Surrogate-model predictions

formula; symmetry; system; method; remark; result
B1 MgO; -; Re_{Mg}–Ag_{Mg}; surrogate hybrid DFT (HSE06); -; binding energy (positive if they attract) (Ag_Mg(-1) + Re_Mg(+1) → Ag_Mg–Re_Mg(0)) 0.66 eV
α-quartz SiO₂; -; Kᵢ–Y_{Si}; estimated hybrid DFT (HSE06); -; binding energy (positive if they attract) (Fermi level at mid-gap) 1.43 eV
2H-AlN; -; Nb_{Al}–Ge_{Al}; surrogate hybrid DFT (HSE06); -; binding energy (positive if they attract) (Ge_Al(+1) + Nb_Al(0) → Ge_Al–Nb_Al(+1)) 0.13 eV
LaAlO3; R-3c; vanadium migration by the interstitial mechanism, rhombohedral, charge +3; ML-estimated DFT (r2SCAN); -; migration barrier 2.12 eV
argutite (GeO₂); -; Niᵢ–V_{O}; ML-estimated hybrid DFT (HSE06); shallow levels aren't counted; transition level above valence band (+2/+1) 2.06 eV
zinc blende GaP; -; tungsten interstitial migration, 3+ charge state; ML-predicted DFT (r2SCAN); -; migration barrier 1.67 eV
sinoite (Si₂N₂O); -; Beᵢ–K_{Si}; ML-hybrid DFT (HSE06); shallow levels aren't counted; transition level below conduction band (-2/-3) 1.09 eV
theta-Al₂O₃; -; Y_{Al}–Mg_{Al}; ML-hybrid DFT (HSE06); -; binding energy (positive if they attract) (Fermi level at the conduction band's bottom) 0.05 eV
monoclinic HfO₂; -; Mnᵢ–Si_{Hf}; estimated hybrid DFT (HSE06); -; binding energy (positive if they attract) (Fermi level at mid-gap) 1.54 eV
wurtzite GaN; -; gallium-vacancy-assisted migration of gallium-site silver, 5- charge state; ML-DFT (r2SCAN); -; migration barrier 2.12 eV
bixbyite In₂O₃; -; N_{O}–Ag_{In}; ML-predicted hybrid DFT (HSE06); -; binding energy (positive if they attract) (Ag_In(-2) + N_O(0) → Ag_In–N_O(-2)) 0.31 eV
anatase TiO₂; #141; Cl_{O}–Ba_{Ti}; ML-estimated hybrid DFT (HSE06); shallow levels aren't counted; transition level above valence band (+1/-1) 1.55 eV
cubic diamond (C); -; Naᵢ–I_{C}; ML-hybrid DFT (HSE06); -; binding energy (positive if they attract) (Fermi level at the valence band's top) -2.42 eV
wurtzite ZnO; #186; Te_{O}–P_{O}; ML-predicted hybrid DFT (HSE06); shallow levels aren't counted; transition level above valence band (+2/+1) 0.63 eV
3C-SiC; -; silicon-vacancy-assisted migration of silicon-site tin, 2+ charge state; estimated DFT (r2SCAN); -; migration barrier 7.27 eV
diamond-cubic Ge; #227; Liᵢ–As_{Ge}; ML-estimated hybrid DFT (HSE06); -; binding energy (positive if they attract) (Fermi level at the valence band's top) -0.33 eV